an ML model of a dielectric-dependent hybrid + SOC gives a β-Al1.5In0.5O3/β-Al0.25In0.5Ga1.25O3 heterostructure, coherently strained to (−201)-oriented β-AlIn0.25Ga0.75O3 (remark: this method failed a lab check) a valence band offset ΔEv (positive if lower in β-Al0.25In0.5Ga1.25O3) of -0.4 eV.